Li2MgGe in Fm-3m, neutral Ge vacancy, Ge-rich by ML-DFT-r2SCAN → E_form 2.21 eV